Calculated results with some random noise added

Within approximate HSE06, interstitial H in the first coordination shell of F substituting for O in theta-Al2O3 (space group C2/m) is found to have a ε(+2/0) above the valence band maximum of 3.08 eV.